Surrogate-model predictions

According to ML-predicted r2SCAN+rVV10, Sb(0001) on B-ended MgB2(10−14) (aluminium diboride structure) (remark: this method has passed no lab check, and failed one on pairs that react) has a reversible work per unit area to separate the interface into two free surfaces of 0.57 J m⁻².

According to ML-predicted r2SCAN+rVV10, a film of MoGe₂ (001) on rhombohedral InSe (0001) (remark: this method failed a lab check: work of separation) has a work per unit area to separate the interface into two free surfaces of 0.69 J m⁻².

At the ML-predicted r2SCAN+rVV10 level, a film of Cu₂ZnGeSe₄ (001) on NaLuS₂ (10-14) shows a work per unit area to separate the interface into two free surfaces of 0.78 J m⁻².

At the ML-predicted r2SCAN+rVV10 level, a film of HfH₂ (112) on RuO₂ (110) shows a work per unit area to separate the interface into two free surfaces of 3.93 J m⁻².

At the ML-predicted r2SCAN+rVV10 level, a film of Mn₂Au (110) on TlAgTe (001) (remark: this method failed a lab check: work of separation) shows a work per unit area to separate the interface into two free surfaces of 1.36 J m⁻².

At the ML-predicted r2SCAN+rVV10 level, Im-3m K(100) on P4/nmm LaCuOSe(100) (remark: this method failed a lab check: work of separation) shows a work per unit area to separate the interface into two free surfaces of 0.6 J m⁻².

According to ML-predicted r2SCAN+rVV10, a film of AlO₂H (100) on Ba₃TiS₅ (001) has a work per unit area to separate the interface into two free surfaces of 0.7 J m⁻².

According to ML-predicted r2SCAN+rVV10, a film of Pa (101) on TiGe₂ (111) has a work per unit area to separate the interface into two free surfaces of 3.27 J m⁻².

At the ML-predicted r2SCAN+rVV10 level, a film of Cu₃Sn (001) on Al₂TiO₅ (011) (remark: this method failed a lab check: work of separation) shows a work per unit area to separate the interface into two free surfaces of 0.37 J m⁻².

At the ML-predicted r2SCAN+rVV10 level, TiAl(101) on W2C(111) (ζ-Fe2N structure) (remark: this method has passed no lab check, and failed one on pairs that react) shows a reversible work per unit area to separate the interface into two free surfaces of 3.81 J m⁻².

At the ML-predicted r2SCAN+rVV10 level, Fm-3m BaO(100) on I41/a SrMoO4(101) shows a work per unit area to separate the interface into two free surfaces of 0.57 J m⁻².

At the ML-predicted r2SCAN+rVV10 level, I4/mmm Rb2CaH4(001) on P63/mmc SrCuAs(10-10) shows a work per unit area to separate the interface into two free surfaces of 0.75 J m⁻².

At the ML-predicted r2SCAN+rVV10 level, P-31m BaSb2O6(10-12) on I4/mmm Ba4Sb2O(001) shows a work per unit area to separate the interface into two free surfaces of 1.64 J m⁻².

According to ML-predicted r2SCAN+rVV10, a film of YCu₅ (11-21) on HfB₂ (0001) has a work per unit area to separate the interface into two free surfaces of 4.14 J m⁻².

At the ML-predicted r2SCAN+rVV10 level, a film of YCu₅ (10-10) on ZnCO₃ (10-14) (remark: this method failed a lab check: work of separation) shows a work per unit area to separate the interface into two free surfaces of 1.39 J m⁻².

At the ML-predicted r2SCAN+rVV10 level, a film of BeS (110) on PbSe (110) shows a work per unit area to separate the interface into two free surfaces of 0.34 J m⁻².